Estimated by a model fitted to DFT

{"compound": "Im-3m Li(110) on Pnnm Pd2B(010)", "method": "ML-r²SCAN+rVV10", "work of separation [J/m²]": 2.58}
{"compound": "film of ThTe (110) (Pm-3m) on Nb3S4 (10-10) (P6_3/m)", "method": "ML-r²SCAN+rVV10", "work of separation [J/m²]": 1.66}
{"compound": "P-3m1 PtSe2(0001) on Fm-3m NbN(100)", "method": "ML-r²SCAN+rVV10", "work of separation [J/m²]": 1.21}
{"compound": "film of CoB (001) (Pnma) on ErSb (100) (Fm-3m)", "method": "ML-r²SCAN+rVV10", "work of separation [J/m²]": 2.35}
{"compound": "film of CsPbCl3 (110) (Pm-3m) on ZnO (11-20) (P6_3mc)", "method": "ML-r²SCAN+rVV10", "work of separation [J/m²]": 0.6}
{"compound": "film of Zr2Si (211) (I4/mcm) on GaBO3 (10-11) (R-3c)", "method": "ML-r²SCAN+rVV10", "remark": "this method failed a lab check: work of separation", "work of separation [J/m²]": 2.18}
{"compound": "RuAl(110) on Si2N2O(010) (sinoite structure)", "method": "ML-r²SCAN+rVV10", "remark": "this method failed its lab check", "work of separation [J/m²]": 2.3}
{"compound": "film of PdHg (101) (P4/mmm) on Cu2MgSiS4 (110) (Pmn2_1)", "method": "ML-r²SCAN+rVV10", "remark": "this method failed a lab check: work of separation", "work of separation [J/m²]": 0.69}
{"compound": "film of Ta2Si (101) (I4/mcm) on CuAl (001) (C2/m)", "method": "ML-r²SCAN+rVV10", "work of separation [J/m²]": 3.54}
{"compound": "film of Ti (10-10) (P6_3/mmc) on Au (111) (Fm-3m)", "method": "ML-r²SCAN+rVV10", "work of separation [J/m²]": 4.08}
{"compound": "film of NbPd3 (112) (I4/mmm) on LaAlO3 (0001) (R-3c)", "method": "ML-r²SCAN+rVV10", "remark": "this method failed a lab check: work of separation", "work of separation [J/m²]": 1.59}
{"compound": "film of CrO2 (100) (P4_2/mnm) on Au2O3 (010) (Fdd2)", "method": "ML-r²SCAN+rVV10", "remark": "this method failed a lab check: work of separation", "work of separation [J/m²]": 1.48}
{"compound": "film of Ta2C (10-10) (P-3m1) on CaHBr (001) (P4/nmm)", "method": "ML-r²SCAN+rVV10", "remark": "this method failed a lab check: work of separation", "work of separation [J/m²]": 0.69}
{"compound": "I4/mmm Gd2BiO2(001) on P63/mmc MoS2(0001)", "method": "ML-r²SCAN+rVV10", "remark": "this method failed a lab check: work of separation", "work of separation [J/m²]": 2.24}
{"compound": "film of Ta2C (0001) (P-3m1) on MgF2 (101) (P4_2/mnm)", "method": "ML-r²SCAN+rVV10", "remark": "this method failed a lab check: work of separation", "work of separation [J/m²]": 1.24}
{"compound": "film of SrNbO3 (010) (Pnma) on CoGe (001) (C2/m)", "method": "ML-r²SCAN+rVV10", "work of separation [J/m²]": 2.89}
{"compound": "P-3m1 TiTe2(0001) on R-3 BaSnF6(11-20)", "method": "ML-r²SCAN+rVV10", "remark": "this method failed a lab check: work of separation", "work of separation [J/m²]": 0.25}
{"compound": "film of Sr3Sn2O7 (100) (Cmcm) on Ca2ZnN2 (001) (I4/mmm)", "method": "ML-r²SCAN+rVV10", "work of separation [J/m²]": 0.77}
{"compound": "Zn (0001) on Li2CO3 (001)", "method": "ML-r²SCAN+rVV10", "remark": "this method failed a lab check: a work of adhesion's change between two substrates", "work of separation [J/m²]": 0.28}
{"compound": "film of Pd3Sn (110) (Pm-3m) on Mg2GeO4 (110) (Fd-3m)", "method": "ML-r²SCAN+rVV10", "remark": "this method failed a lab check: work of separation", "work of separation [J/m²]": 1.88}
{"compound": "film of ErAs (100) (Fm-3m) on Ru4Si3 (001) (Pnma)", "method": "ML-r²SCAN+rVV10", "work of separation [J/m²]": 2.33}
{"compound": "film of NbN (10-11) (P-6m2) on V2AlC (0001) (P6_3/mmc)", "method": "ML-r²SCAN+rVV10", "work of separation [J/m²]": 4.13}
{"compound": "film of TbAs (100) (Fm-3m) on Cs2HgO2 (110) (I4/mmm)", "method": "ML-r²SCAN+rVV10", "remark": "this method failed a lab check: work of separation", "work of separation [J/m²]": 0.72}
{"compound": "film of Ta2N (0001) (P-31m) on BaSi2O5 (100) (Pnma)", "method": "ML-r²SCAN+rVV10", "remark": "this method failed a lab check: work of separation", "work of separation [J/m²]": 0.31}
{"compound": "film of BiO2 (111) (C2/c) on MgBr2 (0001) (P-3m1)", "method": "ML-r²SCAN+rVV10", "work of separation [J/m²]": 0.25}
{"compound": "film of Ta2Si (101) (I4/mcm) on NiFe2O4 (100) (Imma) [spinel (110)]", "method": "ML-r²SCAN+rVV10", "remark": "this method failed a lab check: work of separation", "work of separation [J/m²]": 2.9}
{"compound": "film of Sr2Nb5O9 (001) (P4/mmm) on ThSe (100) (Fm-3m)", "method": "ML-r²SCAN+rVV10", "work of separation [J/m²]": 2.1}
{"compound": "Ta (110) on ZrSi (210)", "method": "ML-r²SCAN+rVV10", "remark": "this method has passed no lab check, and failed one on pairs that react", "work of separation [J/m²]": 3.74}
{"compound": "film of TaON (11-1) (P2_1/c) on KBr (100) (Fm-3m)", "method": "ML-r²SCAN+rVV10", "work of separation [J/m²]": 0.43}
{"compound": "P4/mcc TaTe4(100) on P42/mnm MnF2(110)", "method": "ML-r²SCAN+rVV10", "remark": "this method failed a lab check: work of separation", "work of separation [J/m²]": 0.37}
{"compound": "I4/mmm ZrH2(101) on I4/mmm HfH2(101)", "method": "ML-r²SCAN+rVV10", "work of separation [J/m²]": 2.99}
{"compound": "film of ZrC (100) (Fm-3m) on TiAl3 (001) (I4/mmm)", "method": "ML-r²SCAN+rVV10", "work of separation [J/m²]": 2.61}